Machine-learning estimates, not calculations

1. LaH2(110) [Fm-3m]/Ga2O3(100) [C2/m] junction: ML-predicted r2SCAN+rVV10 (remark: this method failed a lab check: work of separation) work of separation 1.13 J/m²
2. Pt(110) [Fm-3m]/YCuS2(001) [Pnma] junction: ML-predicted r2SCAN+rVV10 (remark: this method failed a lab check: work of separation) work of separation 1.44 J/m²
3. Ni3Sn4(001) [C2/m]/VB(010) [Cmcm] junction: ML-predicted r2SCAN+rVV10 work of separation 3.31 J/m²
4. CoSi2(110) [Fm-3m]/Ir3Si(001) [I4/mcm] junction: ML-predicted r2SCAN+rVV10 work of separation 4.99 J/m²
5. CuAu(101) on TaN-ended Ta2N(10−11) (ε-Fe2N structure): ML-predicted r2SCAN+rVV10 (remark: this method has passed no lab check, and failed one on pairs that react) work of separation 2.52 J/m²
6. YAg(110) [Pm-3m]/Sr2GeSe4(010) [Ama2] junction: ML-predicted r2SCAN+rVV10 (remark: this method failed a lab check: work of separation) work of separation 1.54 J/m²
7. P-6m2 InSe(0001) on Pnma BaCu2Se2(101): ML-predicted r2SCAN+rVV10 work of separation 0.25 J/m²
8. LaYO3(110) [Pnma]/CsAu(110) [Pm-3m] junction: ML-predicted r2SCAN+rVV10 work of separation 0.72 J/m²